Output of a DFT surrogate for real and hypothetical materials.

VK$_{2}$SbSe$_{2}$S$_{3}$ (space group Pnma, No. 62), (010) surface
functional: ML-r2SCAN+rVV10
surface energy: 0.24 J/m^2

germanium diselenide (space group Fdd2, No. 43), As$_{\mathrm{Ge}}$, at the chemical potential limit most favorable to the defect
functional: ML-r2SCAN+rVV10 with HSE06 band edges
remark: further charges may be stable
formation energy with the Fermi level at midgap: 0.90 eV